Estimates from a network trained on simulations for real and hypothetical materials (not first-principles results).

Task: estimate the ML-r2SCAN with HSE06 band edges result for substitutional Cl on the O site in triclinic Au3ScO6 (No. 2) (remark: further charges may be stable).
Answer: transition level above valence band (+1/0) 1.69 eV

Task: estimate the ML-r2SCAN with HSE06 band edges result for substitutional Tm on the Hg site in monoclinic Ag2HgGeS4 (No. 7) (remark: further charges may be stable; 4f levels left out).
Answer: transition level above valence band (+1/0) 1.54 eV

Q: What does ML-DFT-HSE06 give for substitutional P on the Si site in hexagonal SiC (No. 186) (remark: further charges may be stable)?
A: The transition level above valence band (+1/0) is 2.95 eV.

Q: What does ML-DD-RSH-CAM give for Zr on La's site in LaCuOS (P4/nmm) (remark: further charges may be stable)?
A: The transition level above valence band (+1/0) is 2.13 eV.

Task: estimate the ML-DFT-HSE06 result for Bi on Sn's site in Zn2SnO4 (Imma) (remark: further charges may be stable).
Answer: transition level above valence band (+1/0) 1.28 eV

Task: estimate the ML-DFT-HSE06 result for an O monovacancy in orthorhombic RbAsO2 (No. 61) (remark: further charges may be stable).
Answer: transition level above valence band (+1/0) 1.83 eV

Task: estimate the ML-r2SCAN with HSE06 band edges result for an O monovacancy in triclinic V2W2MoO14 (No. 1) (remark: further charges may be stable).
Answer: transition level above valence band (+1/0) 2.84 eV

Task: estimate the ML-r2SCAN with HSE06 band edges result for substitutional La on the Ca site in trigonal Ca3SeS2 (No. 164) (remark: further charges may be stable).
Answer: transition level above valence band (+1/0) 3.05 eV